# Learned estimates of DFT results for possibly hypothetical materials (not simulated directly)

## Sc2HfY3S6 (C2/m)
ML-r2SCAN meta-GGA results
speed of sound (transverse waves): 3.2 km/s

## LaRh7Ga2 (I4/mmm)
ML-r2SCAN meta-GGA results
ΔE_f with SOC: -0.4 eV atom⁻¹

## CaCdO2 (R-3m)
ML-r2SCAN meta-GGA results
Froehlich coupling parameter of the electron polaron: 1.4

## Sr3AsP (P21/c), at 300 K
ML-r2SCAN+rVV10 results
heat-capacity-weighted anharmonic linewidth-to-frequency ratio in percent: 2.0

## CsYF4 (Cmcm)
ML-r2SCAN meta-GGA results
predicted smallest direct gap: 7.1 eV

## Ba3AlGe2 (Pnma)
ML-r2SCAN meta-GGA results
highest lattice vibrational frequency: 305 cm-1

## Sr2TaUO6 (I4/m)
ML-r2SCAN+U shifted to the HSE06 gap results
refractive index perpendicular to the c axis at 589 nm: 2.4

## Ba4Ra2Cu18N9 (P-62m)
ML-r2SCAN meta-GGA results
elastic stiffness constant C13: 45 GPa